Neural-network predictions for known or invented materials (not simulated directly).

compound; symmetry; case; theory; remark; result
Ge6Ga8Se3; P31m, No. 157; -; ML-r2SCAN+D4, without spin-orbit coupling, averaged at 300 K, over all directions; -; mean hole mass 0.4 mₑ
LuO(OH); Pnma; -; ML-r2SCAN+rVV10; -; bulk modulus 121 GPa
cobalt tantalum oxide (Co4Ta2O9); Cmcm, No. 63; -; ML-r2SCAN+U and HSE06; -; static dielectric constant 14
Li4In2FeP3N9; P-1, No. 2; -; ML-r2SCAN, quasi-harmonic to first order; -; mean linear thermal expansion at 300 K by r2SCAN 10 10⁻⁶/K
bilayer of Ta2Se3; -; -; ML-r2SCAN+rVV10; this method failed a lab check; work of separation 0.36 J/m²
intermetallic BaPd2Zn2; Fddd, No. 70; neutral vacant Ba site, Ba-rich regime; ML-r2SCAN+rVV10; -; formation energy 3.2 eV
intermetallic Li4SrBi2; R-3m, No. 166; vacant Bi site; ML-r2SCAN with HSE06 band edges; further charges may be stable; transition level above valence band (+1/0) 0.9 eV
K3TlPr4S8; R-3m; -; ML-r2SCAN+rVV10; 4f levels left out; estimated band gap 1.9 eV
a-Al58Ge22Se20 (at.%); -; -; ML-r2SCAN+rVV10; a learned potential made the glass; Young's modulus 75 GPa
NaSbO3/Ag0.5K0.5TaO3 heterostructure (substrate: NaTaO3(001)); -; -; an ML model of a dielectric-dependent hybrid+SOC; this method failed a lab check; electron barrier from the first layer into the second 1.0 eV
intermetallic Sc4RhAl; F-43m, No. 216; -; ML-r2SCAN; -; bulk modulus 86 GPa
C10H9ClN4S; P-1, No. 2; -; ML-r2SCAN+rVV10; -; estimated band gap 2.7 eV